Estimated by a model fitted to DFT

When Ga2AsP (112) [zincblende (110)]/CaTiO3 (100) is calculated with estimated r²SCAN+rVV10, the ideal work of separation (W_sep) is 1.27 J m⁻². When Fm-3m Fe3Si(111) on Fm-3m Cu(110) is calculated with estimated r²SCAN+rVV10, the ideal work of separation (W_sep) is 3.8 J m⁻². When TiW (110) [bcc (110)]/cubic C (111) is calculated with estimated r²SCAN+rVV10 (remark: this method failed a lab check: work of separation), the ideal work of separation (W_sep) is 6.67 J m⁻². When I4/m Ti5Te4(110) on P4/mmm FePt(101) is calculated with estimated r²SCAN+rVV10, the ideal work of separation (W_sep) is 1.78 J m⁻². When Tm (10-10)/tetragonal MoO2 (100) is calculated with estimated r²SCAN+rVV10, the ideal work of separation (W_sep) is 4.22 J m⁻². We ran estimated r²SCAN+rVV10 on I4/mcm Ta2B(211) on Pm-3m BaSnO3(100) (remark: this method failed a lab check: work of separation) and found that its ideal work of separation (W_sep) is 3.04 J m⁻². We ran estimated r²SCAN+rVV10 on YSb (100)/hexagonal NbN (10-11) and found that its ideal work of separation (W_sep) is 1.97 J m⁻². When P6/mmm HfB2(10-11) on F-43m GaSb(111)A is calculated with estimated r²SCAN+rVV10 (remark: this method failed a lab check: work of separation), the ideal work of separation (W_sep) is 1.8 J m⁻². We ran estimated r²SCAN+rVV10 on Os (10-10)/Ti (0001) and found that its ideal work of separation (W_sep) is 6.2 J m⁻². We ran estimated r²SCAN+rVV10 on NdHg (100)/Al (111) and found that its ideal work of separation (W_sep) is 2.08 J m⁻². When SnF3 (111)/hexagonal GaN (10-10) is calculated with estimated r²SCAN+rVV10, the ideal work of separation (W_sep) is 1.13 J m⁻². When MoSi2 (101)/CaSO4 (001) is calculated with estimated r²SCAN+rVV10 (remark: this method failed a lab check: work of separation), the ideal work of separation (W_sep) is 0.45 J m⁻². We ran estimated r²SCAN+rVV10 on NiSb (10-11)/CrN (100) (remark: this method failed a lab check: work of separation) and found that its ideal work of separation (W_sep) is 2.06 J m⁻². When PdCu3 (111)/HoTl (110) is calculated with estimated r²SCAN+rVV10, the ideal work of separation (W_sep) is 2.8 J m⁻². We ran estimated r²SCAN+rVV10 on P63/mmc PtSb(10-10) on P63/mmc Re(10-10) and found that its ideal work of separation (W_sep) is 2.88 J m⁻². When ScRh3 (111)/ScCl3 (0001) is calculated with estimated r²SCAN+rVV10 (remark: this method failed a lab check: work of separation), the ideal work of separation (W_sep) is 0.46 J m⁻². We ran estimated r²SCAN+rVV10 on Pd4S (001)/CaGeN2 (100) (remark: this method failed a lab check: work of separation) and found that its ideal work of separation (W_sep) is 2.29 J m⁻². We ran estimated r²SCAN+rVV10 on Ti3AlN (100)/TiSi2 (010) (Fddd) and found that its ideal work of separation (W_sep) is 2.76 J m⁻². We ran estimated r²SCAN+rVV10 on Ge2ON2 (110)/ZnPdF6 (01-12) and found that its ideal work of separation (W_sep) is 1.12 J m⁻². We ran estimated r²SCAN+rVV10 on CuAl2 (101)/In (101) and found that its ideal work of separation (W_sep) is 1.42 J m⁻². We ran estimated r²SCAN+rVV10 on Mo3Al2C (110)/CuAlSe2 (110) (remark: this method failed a lab check: work of separation) and found that its ideal work of separation (W_sep) is 1.86 J m⁻². When TaSb2 (10-1)/Nb3Te (111) is calculated with estimated r²SCAN+rVV10, the ideal work of separation (W_sep) is 2.36 J m⁻². We ran estimated r²SCAN+rVV10 on Nb2C (100)/Ta3B2 (100) and found that its ideal work of separation (W_sep) is 4.74 J m⁻². We ran estimated r²SCAN+rVV10 on Hf2Si (101)/CuAl (11-2) and found that its ideal work of separation (W_sep) is 3.53 J m⁻². We ran estimated r²SCAN+rVV10 on Y3TaO7 (100)/Na2O (110) and found that its ideal work of separation (W_sep) is 1.3 J m⁻². We ran estimated r²SCAN+rVV10 on P63/mmc CuAlO2(11-20) on P63/mmc K3P(0001) and found that its ideal work of separation (W_sep) is 0.57 J m⁻². We ran estimated r²SCAN+rVV10 on ZrMo2 (110)/LiGa (110) and found that its ideal work of separation (W_sep) is 2.99 J m⁻². We ran estimated r²SCAN+rVV10 on P-3c1 Mg4Ta2O9(0001) on P63mc AlN(10-10) and found that its ideal work of separation (W_sep) is 1.95 J m⁻². We ran estimated r²SCAN+rVV10 on a film of In (101) on B-terminated aluminium diboride-structured AlB2 (0001) (remark: this method has passed no lab check, and failed one on pairs that react) and found that its separation work is 1.38 J m⁻². When R-3m Ca2PI(0001) on Fm-3m SrS(100) is calculated with estimated r²SCAN+rVV10, the ideal work of separation (W_sep) is 0.19 J m⁻². We ran estimated r²SCAN+rVV10 on Ag2MoO4 (110)/cubic ZnS (110) and found that its ideal work of separation (W_sep) is 0.87 J m⁻². When LaNi2 (111)/NiTe2 (0001) is calculated with estimated r²SCAN+rVV10, the ideal work of separation (W_sep) is 1.97 J m⁻².